Rough figures, taken from calculations and perturbed at random

At the approximate HSE06 hybrid DFT level, a complex of a vacant oxygen site and a fluorine dopant on an oxygen site in ferroelectric orthorhombic HfO₂ shows a triple donor level (3+/2+) above Ev of 3.65 eV.